Learned estimates of DFT results for possibly hypothetical materials

Crystal; Symmetry; Case; Functional; VBM depth below vacuum [eV]
Sc2Ti2O7 (001) surface; No. 14; -; ML-DFT (r2SCAN); 7.36
C12H11Cl2HgNO3; P-1; (100) surface; ML-r2SCAN+rVV10; 6.38
CaPtP2O7 (103) surface; No. 74; -; ML-DFT (r2SCAN); 5.97
Na2ZnZrSe4 (111) surface; No. 10; -; ML-DFT (r2SCAN); 5.17
Mg2CdTe3; Cmc21; (110) surface; ML-r2SCAN+rVV10; 6.07
SeMn3(P2O7)2; P21; (001) surface; ML-r2SCAN+U; 6.54
ordered MgTe0.25Se0.75 (10-11) surface; No. 160; -; ML-DFT (r2SCAN); 5.71
Be2SiO4 (101) surface; No. 62; -; ML-DFT (r2SCAN); 7.68